Values estimated by a neural network for possibly hypothetical materials:

[ML-DFT (r2SCAN)] Rh₉Ru₁₀Ca₆ (space group No. 156): sunlight absorbed by an opaque piece = 32.3 %
[ML-HSE06 + SOC] Hg₀.₁₂₅Zn₀.₈₇₅S₀.₃₇₅Te₀.₆₂₅–ZnSe₀.₈₁₂₅Te₀.₁₈₇₅ heterointerface on ZnSe(110): predicted second layer's gap = 2.07 eV
[ML-DFT (r2SCAN)] Cu₂PdTi (space group No. 119): permittivity at 633 nm (ε2) = 21.5
[ML-DFT (r2SCAN)] Sc₃Sb₅O₁₂ (space group No. 217): vibrational free energy (100 K) = 58.5 meV/atom
[ML-DFT (r2SCAN)] AuLa₂Rb₃S₄ (space group No. 14), at 300 K: heat capacity weighted anharmonic linewidth percent of frequency = 2.86
[ML-r2SCAN+rVV10] WSeS (space group No. 187), at 300 K: heat capacity weighted anharmonic linewidth percent of frequency = 0.17
[ML-DFT (r2SCAN)] Zr₃CeO₈ (space group No. 1): strongest infrared line's intensity = 2065 km/mol
[ML-DFT (r2SCAN)] Zr3SiC (space group Pm-3m): states at Fermi level = 0.61 per eV per atom
[ML-DFT (r2SCAN)] Ga₈Al₂Zn (space group No. 123): lowest plasma frequency = 8.13 eV
[ML-DFT (r2SCAN)] Ca2GeCl6 (space group P-31m): r2SCAN gap without the coupling = 4.18 eV
[ML-DFT (r2SCAN)] ZnCuPtPb (space group No. 119): predicted band gap with spin-orbit coupling = 0.00 eV
[ML-r2SCAN+rVV10, against HSE06's band edges] Ca₃I₄Br₂ (space group No. 43), substitutional Se impurity at the I site (SeI): defect's deepest level, from the nearer band edge = 1.25 eV
[ML-DFT (r2SCAN)] ordered TlIn₀.₅Ga₀.₅P₂ (space group No. 82): net moment = 0.000 μB per atom
[ML-DFT (r2SCAN)] Pt₃Ni₃Co₃Zn₂ (space group No. 6): formation energy with spin-orbit coupling = -0.15 eV/atom
[ML-DFT (r2SCAN)] Pt₂Pd₂Ir (space group No. 166): formation energy with spin-orbit coupling = 0.05 eV/atom
[ML-DD-RSH-CAM] Th₃Y₄O₁₂ (space group No. 2), substitutional Mg impurity at the Y site (MgY) (remark: further charges may be stable): transition level below conduction band (0/-1) = 5.04 eV